# Output of a DFT surrogate for known or invented materials

- Hf3WSeS7 in R3m: ML-r²SCAN+rVV10 Debye-averaged speed of sound 2.19 km/s
- Co3RhSb4 in P2/m: ML-r2SCAN Debye-averaged speed of sound 3.04 km/s
- MgNiScS3 in P-1: ML-r2SCAN Debye-averaged speed of sound 3.80 km/s
- BaMoF8 in P422: ML-r²SCAN+rVV10 Debye-averaged speed of sound 1.98 km/s